Rough figures, taken from calculations and perturbed at random

diamond-cubic Ge, C on Ge's site next to Ga on Ge's site by approximate HSE06 → neutral-state association energy 0.29 eV
rock-salt MgO, B on Mg's site next to Sc on Mg's site by approximate HSE06 → thermodynamic charge transition level (0/-1) from the valence band 5.76 eV
zinc-blende InP (space group F-43m), N replacing a P atom next to substitutional Sn on the In sublattice by approximate HSE06 → transition level above valence band (+1/0) 1.92 eV
cubic Y2O3 (space group Ia-3), nearest-neighbor pair of a zirconium atom occupying an yttrium site and aluminum in place of one yttrium atom by approximate HSE06 → transition level for +2/+1 relative to the VBM 0.38 eV
β-Ga2O3 (space group C2/m), Zn_Ga substitution paired with Zr replacing a Ga atom by approximate HSE06 → thermodynamic +1/0 level above the valence band 0.82 eV
ZrO2 (space group P21/c), Ni migration by the interstitial mechanism, monoclinic, charge +2 by approximate r2SCAN (remark: At the highest saddle the closed shell isn't the lowest electronic state; If the spin changes on the way, to 2 unpaired electrons, the barrier in r2SCAN could be as low as 3.06 eV; If the spin changes on the way, to 2 unpaired electrons, the barrier in HSE06 could be as low as 2.79 eV) → migration barrier (within the (1 0 0) plane) 3.54 eV
bixbyite In2O3, Zn substituting for In and Ga substituting for In on neighbouring sites by approximate HSE06 → binding energy when E_F lies at the conduction band's bottom -0.26 eV
wurtzite GaN, Al on the Ga site next to a N interstitial by approximate HSE06 → binding energy of the complex formed via Al_Ga(0) + N_i(-1) → Al_Ga–N_i(-1) 0.73 eV
wurtzite AlN (space group P63mc), Zr on Al's site next to a vacancy of Al by approximate HSE06 → +1/0 level relative to the VBM 1.09 eV
anatase (TiO2), yttrium replacing a titanium atom beside nitrogen in place of one oxygen atom by approximate HSE06 → position of the +1/-2 level above the VBM 2.61 eV
4H-SiC, S on C's site next to interstitial H by approximate HSE06 (remark: S_C–H_i(+3) is lower with its parts further apart) → ε(+3/+1) above the valence band maximum 0.28 eV
HfO2 (space group Pca21), B migration by the interstitial mechanism, polar orthorhombic, charge +3 by approximate r2SCAN → rate-limiting migration barrier (along [0 0 1]) 0.97 eV
rutile SnO2, Pt interstitial [+2] by approximate r2SCAN → migration barrier (along [0 0 1]) 1.03 eV
BAs, interstitial Sn carrying total charge 0, zinc-blende by approximate HSE06 → long-range migration barrier (in all three dimensions) 3.05 eV
LiTaO3, mobile interstitial Pt carrying total charge 0, rhombohedral by approximate HSE06 → migration barrier (along [2 1 1]) 0.61 eV
α-quartz SiO2, nearest-neighbour configuration of one Sn atom in place of a host Si atom and the O interstitial by approximate HSE06 → binding energy for Sn_Si(0) + O_i(+1) → Sn_Si–O_i(+1) 0.37 eV
diamond, P occupying one C site immediately neighbouring N occupying one C site by approximate HSE06 → transition level above valence band (+1/0) 2.89 eV
zircon-type HfSiO4, Si at a site normally held by Hf directly beside the Hf vacancy by approximate HSE06 → binding energy of the pair in charge state -2 3.18 eV
α-Al2O3, Zn on the Al site beside a Mg atom occupying an Al site by approximate HSE06 → reaction energy gain for Mg_Al(-1) + Zn_Al(-1) → Mg_Al–Zn_Al(-2) -0.82 eV
BeO, F_O-V_O pair with charge +3, wurtzite by approximate r2SCAN (remark: The guest and the vacancy have formal charges of one sign, so they may repel, and be kept together only by the definition) → hopping barrier for long-range diffusion (within the (0 0 1) plane) 2.45 eV
silicon, Ag at a Si site by approximate HSE06 → +1/0 level relative to the VBM 0.4 eV
HfZrO4 (space group Pc), C on O's site next to F on O's site, an ordered alloy by approximate HSE06 (remark: the host may rearrange around C_O–F_O(+5)) → position of the +5/+3 level above the VBM 2.76 eV
crystalline InGaZnO4, with Ga and Zn ordered in rows, nearest-neighbour configuration of the Hf-on-In substitution and the V_In defect by approximate HSE06 (remark: Hf_In–v_In can rearrange into a lower defect) → reaction energy gain for Hf_In(+1) + v_In(-3) → Hf_In–v_In(-2) 1.42 eV
WS2 (space group P63/mmc), Zn atom at an interstitial site [0], bulk 2H by approximate r2SCAN → rate-limiting migration barrier (within the (0 0 1) plane) 1.32 eV